Neural-network predictions for real and hypothetical materials:

RhMo2Ge [No. 131]; ML-r²SCAN; minimum plasma energy ħω_p: 4.1 eV
PdAs2Zn8 [No. 44]; ML-r²SCAN; minimum plasma energy ħω_p: 2.4 eV
Zr5Zn4Ni4Pt [No. 123]; ML-r²SCAN; minimum plasma energy ħω_p: 2.2 eV
Y8Ru3Pt2 [No. 65]; ML-r²SCAN; minimum plasma energy ħω_p: 2.6 eV
Sc2YPd4As4 [No. 6]; ML-r²SCAN; minimum plasma energy ħω_p: 1.4 eV
BaMgGe3 [No. 8]; ML-r²SCAN; minimum plasma energy ħω_p: 1.7 eV
Sc2Ce5Ga [No. 13]; ML-r²SCAN; minimum plasma energy ħω_p: 1.3 eV
Ag6RhF12 [No. 156]; ML-r²SCAN; minimum plasma energy ħω_p: 0.3 eV
Y2Ga4Al3 [No. 64]; ML-r²SCAN; minimum plasma energy ħω_p: 3.2 eV
PdGa2 [No. 164]; ML-r²SCAN; minimum plasma energy ħω_p: 6.8 eV
Ga3Sb3Ir10 [No. 65]; ML-r²SCAN; minimum plasma energy ħω_p: 1.9 eV
PtAg2Au5 [No. 55]; ML-r²SCAN; minimum plasma energy ħω_p: 5.9 eV